Properties predicted by machine learning (not simulated directly).

According to ML-r2SCAN, Ga2O6Ra3 (space group I4/mmm) has a zero-point energy of 46 meV/atom.
At the ML-r2SCAN level, Hg2O7V2 (space group P-1) shows a zero-point energy of 65 meV/atom.
At the ML-r2SCAN+U level, Ba4O7Zn2 (space group P2_13) shows a zero-point energy of 43 meV/atom.
At the ML-r2SCAN level, Ca2YO (space group Cmcm) shows a zero-point energy of 35 meV/atom.